formula  theory  remark  volumetric mass density [g/cc]
amorphous titanium zirconium calcium oxynitride (Zr/(Ti+Zr+Ca) = 0.14, Ca/(Ti+Zr+Ca) = 0.09, N/(N+O) = 0.44)  ML-r²SCAN+rVV10  a learned potential made the glass  4.28
amorphous B73Ta27  ML-r2SCAN  a learned potential made the glass  10.05